# Machine-learning estimates for real and hypothetical materials

A (011) slab of triclinic Al4Si13O32 in P1 (from the bulk band edges) was studied in ML-HSE06, where its ionization potential equals 9.07 eV.

Nb3Rh on top of SiGe(001) was studied in ML-r2SCAN with HSE06 band edges (remark: this method failed a lab check), where its n-type SBH equals 0.58 eV.

Y on the Ce site in trigonal LiAgCeCl6 in P-31c was studied in ML-HSE06 (remark: further charges may be stable), where its (1+/0) thermodynamic transition level above the valence band edge equals 0.21 eV.

tetragonal In(101) grown on hexagonal MoSe2(0001) was studied in ML-r2SCAN+rVV10 (remark: this method failed a lab check), where its work of separation W_sep equals 0.43 J/m2.